Output of a DFT surrogate for materials that may not exist (not calculations):

ML-r2SCAN+rVV10 predicts that Al0.64Sr0.22Hf0.14O1.46 glass (remark: a learned potential made the glass) has a density of 4.41 g/cm³. ML-r2SCAN+rVV10 predicts that HfLaOxNy glass (Hf:La = 58:42, O:N = 87:13) (remark: a learned potential made the glass) has a density of 8.03 g/cm³. ML-r2SCAN+rVV10 gives Zr3I4Br2 in P31m a bulk modulus of 26.9 GPa. ML-r²SCAN predicts that CeCuAl4Si2(001) surface in P4/mmm, No. 123 has a work function of 3.02 eV.